Approximate values from a learned model for known or invented materials (not calculations)

ML-r2SCAN+rVV10 predicts that the (10-10) GaAl5P6 surface (space group P31m) (from the bulk band edges) has an ionization energy of 5.8 eV.
ML-r2SCAN+rVV10 with HSE06 band edges predicts that the cubic LiCl(100)/tetragonal Ba2CaWO6(110) interface has a valence offset (film less substrate) of -0.4 eV.
ML-r2SCAN+rVV10 predicts that a CuAu(101) coating on Sr-terminated orthorhombic perovskite-structured SrHfO3(101) (remark: this method failed a lab check) has a work of separation of 1.0 J/m².
ML-DFT-r2SCAN predicts that largely disordered LaSr on amorphous SiO2 (remark: a learned potential made the glass; this method failed a lab check) has an effective work function of 2.9 eV.